Surrogate-model predictions

Task: estimate the surrogate HSE06 hybrid DFT result for H_i-Mn_Zr in monoclinic zirconium dioxide (P21/c) (remark: shallow levels aren't counted).
Answer: transition level above valence band (+1/0) 1.58 eV

Q: What does ML-HSE06 hybrid DFT give for Va_Si-La_Hf in hafnon (hafnium orthosilicate)?
A: The binding energy (positive if they attract) (La_Hf(+1) + v_Si(0) → La_Hf–v_Si(+1)) is 1.85 eV.

Task: estimate the surrogate HSE06 hybrid DFT result for Mg_Al-Mg_Al in alpha-aluminum oxide.
Answer: binding energy (positive if they attract) (between neutral defects) 0.46 eV

Q: What does surrogate r2SCAN meta-GGA give for interstitial Cr (Cr_i) diffusion in bulk 2H-tungsten disulphide (q=+2)?
A: The migration barrier is 1 eV.

Q: What does estimated HSE06 hybrid DFT give for Ge_Si-Al_Si in β-silicon carbide?
A: The binding energy (positive if they attract) (Fermi level at the conduction band's bottom) is -0.07 eV.

Q: What does ML-estimated r2SCAN meta-GGA give for interstitial Ta (Ta_i) diffusion in bulk 2H-tungsten diselenide (q=+1)?
A: The migration barrier is 1.67 eV.

Task: estimate the ML-estimated HSE06 hybrid DFT result for Hf_La-Hf_La in hexagonal lanthana (remark: shallow levels aren't counted).
Answer: transition level above valence band (0/-1) 4.96 eV

Q: What does ML-predicted HSE06 hybrid DFT give for N_i-Cd_Ga in gallium(III) nitride (GaN) (remark: shallow levels aren't counted)?
A: The transition level above valence band (0/-1) is 2.66 eV.

Q: What does estimated HSE06 hybrid DFT give for the complex formed by the B vacancy and Zn replacing B in hexagonal BN (remark: shallow levels aren't counted)?
A: The transition level above valence band (+1/0) is 0.57 eV.

Task: estimate the ML-predicted HSE06 hybrid DFT result for Mn_Ge-C_O in rutile germania.
Answer: binding energy (positive if they attract) (between neutral defects) 0.81 eV

Task: estimate the estimated HSE06 hybrid DFT result for C on Ti's site next to F on O's site in rutile TiO2 (P42/mnm).
Answer: binding energy (positive if they attract) (C_Ti(-2) + F_O(0) → C_Ti–F_O(-2)) 0.4 eV

Task: estimate the ML-predicted HSE06 hybrid DFT result for Sn_Si-C_Si in β-silicon nitride.
Answer: binding energy (positive if they attract) (C_Si(-2) + Sn_Si(-2) → C_Si–Sn_Si(-4)) -0.02 eV

Task: estimate the ML-estimated HSE06 hybrid DFT result for Fe_i-Hf_Mo in 2H-molybdenum disulphide.
Answer: binding energy (positive if they attract) (between neutral defects) 2.73 eV

Q: What does ML-estimated r2SCAN meta-GGA give for Re migration by the interstitial mechanism in GaSb (F-43m) (zinc-blende, charge +3)?
A: The migration barrier is 1.28 eV.

Task: estimate the estimated HSE06 hybrid DFT result for W migration by the interstitial mechanism in LaAlO3 (R-3c) (rhombohedral, charge +6).
Answer: migration barrier 3.28 eV

Q: What does ML-HSE06 hybrid DFT give for interstitial S (S_i) diffusion in diamond-cubic carbon (q=+2)?
A: The migration barrier is 2.89 eV.

Task: estimate the ML-estimated r2SCAN meta-GGA result for diffusion of the Sn_Zr-Va_Zr complex in rocksalt zirconium mononitride.
Answer: migration barrier 3.58 eV

Task: estimate the ML-r2SCAN meta-GGA result for interstitial Zr (Zr_i) diffusion in cuprite copper(I) oxide (q=+4).
Answer: migration barrier 1.08 eV

Task: estimate the surrogate HSE06 hybrid DFT result for Mn_i-Al_In in bixbyite indium(III) oxide.
Answer: binding energy (positive if they attract) (Fermi level at mid-gap) 0.66 eV

Q: What does ML-estimated HSE06 hybrid DFT give for Ta_Be-N_O in wurtzite beryllia (P63mc)?
A: The binding energy (positive if they attract) (N_O(-1) + Ta_Be(-1) → N_O–Ta_Be(-2)) is -0.18 eV.

Q: What does estimated HSE06 hybrid DFT give for Ta_Hf-Nb_Hf in monoclinic hafnia?
A: The binding energy (positive if they attract) (Nb_Hf(+1) + Ta_Hf(+1) → Nb_Hf–Ta_Hf(+2)) is -0.15 eV.

Task: estimate the ML-estimated HSE06 hybrid DFT result for Si_As-Li_Ga in gallium(III) arsenide (GaAs).
Answer: binding energy (positive if they attract) (Li_Ga(-1) + Si_As(-1) → Li_Ga–Si_As(-2)) -0.12 eV

Q: What does surrogate HSE06 hybrid DFT give for Si_i-Pd_Si in silicon (Si)?
A: The binding energy (positive if they attract) (Pd_Si(0) + Si_i(+1) → Pd_Si–Si_i(+1)) is 2.34 eV.

Q: What does ML-estimated r2SCAN meta-GGA give for Ag migration by the vacancy mechanism in MgO (Fm-3m) (rock-salt, on Mg's site, paired with a vacancy of Mg, charge -3)?
A: The migration barrier is 1.93 eV.

Task: estimate the estimated HSE06 hybrid DFT result for Ag on Zr's site next to La on Zr's site in HfZrO4 (Pc) (an ordered alloy).
Answer: binding energy (positive if they attract) (Ag_Zr(0) + La_Zr(0) → Ag_Zr–La_Zr(0)) 0.91 eV

Task: estimate the ML-estimated HSE06 hybrid DFT result for N_i-Mo_Ca in cubic calcium fluoride (remark: shallow levels aren't counted).
Answer: transition level above valence band (+5/+4) 0.1 eV

Task: estimate the ML-estimated HSE06 hybrid DFT result for interstitial Ta (Ta_i) diffusion in zircon-type ZrSiO4 (q=+3).
Answer: migration barrier 0.65 eV

Task: estimate the ML-predicted HSE06 hybrid DFT result for Co_i-Va_In in indium(III) phosphide (InP).
Answer: binding energy (positive if they attract) (v_In(-2) + Co_i(+1) → v_In–Co_i(-1)) 2.05 eV

Q: What does ML-predicted r2SCAN meta-GGA give for interstitial N (N_i) diffusion in rhombohedral yttrium oxyfluoride (q=+1)?
A: The migration barrier is 1.4 eV.

Task: estimate the ML-estimated HSE06 hybrid DFT result for Va_Zn-As_Zn in zincblende zinc sulphide (F-43m) (remark: shallow levels aren't counted).
Answer: transition level above valence band (+1/-1) 0.63 eV

Task: estimate the estimated HSE06 hybrid DFT result for a vanadium interstitial adjacent to Re replacing Al in aluminum nitride (AlN).
Answer: binding energy (positive if they attract) (Re_Al(-1) + vanadium_i(-1) → Re_Al–vanadium_i(-2)) 1.63 eV

Q: What does ML-predicted HSE06 hybrid DFT give for a vanadium interstitial adjacent to Si replacing O in cubic scandia (remark: shallow levels aren't counted)?
A: The transition level above valence band (+6/+3) is 2.1 eV.